Estimates for ideal, clean interfaces

Task: estimate the ML-predicted r2SCAN+rVV10 result for a monoclinic ZrTe₃ (001)/face-centered cubic Au (111) stack.
Answer: work of separation per unit area 0.8 J/m²

Q: What does ML-predicted r2SCAN+rVV10 give for a cubic PtAl (110)/cubic HfO₂ (110) stack (remark: this method failed a lab check: work of separation)?
A: The work of separation per unit area is 2.5 J/m².

Q: What does ML-predicted r2SCAN+rVV10 give for a hexagonal Zr (10-10)/rhombohedral RbLaO₂ (10-14) stack (remark: this method failed a lab check: work of separation)?
A: The work of separation per unit area is 1.1 J/m².

Q: What does ML-predicted r2SCAN+rVV10 give for a body-centered cubic Mo (111)/α-Th (111) stack?
A: The work of separation per unit area is 3.5 J/m².

Q: What does ML-predicted r2SCAN+rVV10 give for an orthorhombic Rh₂S₃ (100)/orthorhombic PtGeSe (010) stack?
A: The work of separation per unit area is 1.2 J/m².

Q: What does ML-predicted r2SCAN+rVV10 give for Fm-3m YP(100) on I-42m Cu2HgSiTe4(001) (remark: this method failed a lab check: work of separation)?
A: The work of separation per unit area is 0.7 J/m².

Q: What does ML-predicted r2SCAN+rVV10 give for Co (0001) on top of Fe2P-structured Pd₂Si (11−21) (remark: this method has passed no lab check, and failed one on pairs that react)?
A: The interface separation energy is 3.4 J/m².

Task: estimate the ML-predicted r2SCAN+rVV10 result for P63/mmc Cd(0001) on Pnma NiSi(001).
Answer: work of separation per unit area 1.5 J/m²

Q: What does ML-predicted r2SCAN+rVV10 give for a cubic SrPd₂ (100)/cubic RuS₂ (100) stack (remark: this method failed a lab check: work of separation)?
A: The work of separation per unit area is 1.9 J/m².

Q: What does ML-predicted r2SCAN+rVV10 give for Ti (0001) on top of TaN-terminated TaN (11−21) (ε-TaN type) (remark: this method has passed no lab check, and failed one on pairs that react)?
A: The interface separation energy is 4.3 J/m².

Q: What does ML-predicted r2SCAN+rVV10 give for Pm-3m YAg(110) on F-43m GaSb(110) (remark: this method failed a lab check: work of separation)?
A: The work of separation per unit area is 1.9 J/m².

Task: estimate the ML-predicted r2SCAN+rVV10 result for a rhombohedral MgAl₂Se₄ (0001)/hexagonal ZnO (0001)B stack.
Answer: work of separation per unit area 0.4 J/m²

Q: What does ML-predicted r2SCAN+rVV10 give for a L12 Ni₃Si (110)/cubic BaSe (100) stack (remark: this method failed a lab check: work of separation)?
A: The work of separation per unit area is 1.5 J/m².

Task: estimate the ML-predicted r2SCAN+rVV10 result for AgMg (110) on top of rutile-structured IrO₂ (110) (remark: this method has passed no lab check, and failed one on pairs that react).
Answer: interface separation energy 3.1 J/m²

Task: estimate the ML-predicted r2SCAN+rVV10 result for Cmc21 Zn2PN3(100) on P21/m ZrSe3(001).
Answer: work of separation per unit area 0.5 J/m²

Q: What does ML-predicted r2SCAN+rVV10 give for a tetragonal FePt (100)/tetragonal ZrAl₃ (001) stack?
A: The work of separation per unit area is 4.2 J/m².

Task: estimate the ML-predicted r2SCAN+rVV10 result for a hexagonal Pm (0001)/hexagonal Sc₂O₂S (0001) stack (remark: this method failed a lab check: work of separation).
Answer: work of separation per unit area 2 J/m²

Task: estimate the ML-predicted r2SCAN+rVV10 result for an orthorhombic Gd₃NbO₇ (100)/tetragonal CuAlSe₂ (110) stack.
Answer: work of separation per unit area 1.2 J/m²

Task: estimate the ML-predicted r2SCAN+rVV10 result for a rhombohedral B₁₃C₂ (0001)/rhombohedral Bi₂Te₂Se (0001) stack (remark: this method failed a lab check: work of separation).
Answer: work of separation per unit area 1.2 J/m²

Task: estimate the ML-predicted r2SCAN+rVV10 result for a cubic GaAs (111)A/cubic InP (111)B stack.
Answer: work of separation per unit area 2.4 J/m²

Q: What does ML-predicted r2SCAN+rVV10 give for a cubic ZnTe (110)/cubic Cs₂GeF₆ (110) stack?
A: The work of separation per unit area is 0.2 J/m².

Q: What does ML-predicted r2SCAN+rVV10 give for a cubic Mo₃Ge (100)/tetragonal MnF₂ (100) stack (remark: this method failed a lab check: work of separation)?
A: The work of separation per unit area is 1.3 J/m².

Task: estimate the ML-predicted r2SCAN+rVV10 result for a cubic LuRh₂ (110)/B2 LiTl (110) stack.
Answer: work of separation per unit area 2.5 J/m²

Task: estimate the ML-predicted r2SCAN+rVV10 result for a cubic TaN (100)/rhombohedral Bi₃Se₄ (0001) stack.
Answer: work of separation per unit area 1.8 J/m²

Q: What does ML-predicted r2SCAN+rVV10 give for an α-W (100)/orthorhombic SiS₂ (010) stack (remark: this method failed a lab check: work of separation)?
A: The work of separation per unit area is 2.3 J/m².

Task: estimate the ML-predicted r2SCAN+rVV10 result for Pm-3m ZrRh3(100) on Pmc21 AlInN2(010) [wurtzite (10-10)] (remark: this method failed a lab check: work of separation).
Answer: work of separation per unit area 3 J/m²

Task: estimate the ML-predicted r2SCAN+rVV10 result for a trigonal Ta₂C (0001)/4H-CdBr₂ (0001) stack (remark: this method failed a lab check: work of separation).
Answer: work of separation per unit area 0.6 J/m²

Task: estimate the ML-predicted r2SCAN+rVV10 result for a hexagonal CaAgAs (0001)/trigonal SrZn₂P₂ (0001) stack.
Answer: work of separation per unit area 0.8 J/m²

Q: What does ML-predicted r2SCAN+rVV10 give for Pm-3m TmMg(100) on I-42d CuGaTe2(103) (remark: this method failed a lab check: work of separation)?
A: The work of separation per unit area is 2.4 J/m².

Q: What does ML-predicted r2SCAN+rVV10 give for a hexagonal MoSe₂ (0001)/cubic GeTe (111) stack?
A: The work of separation per unit area is 0.3 J/m².

Task: estimate the ML-predicted r2SCAN+rVV10 result for Fm-3m ErAs(100) on P63/mmc Re(10-10).
Answer: work of separation per unit area 2.8 J/m²

Q: What does ML-predicted r2SCAN+rVV10 give for I-42d CdSiAs2(110) on I4mm Pb2ZrTiO6(100) [perovskite (110)]?
A: The work of separation per unit area is 0.9 J/m².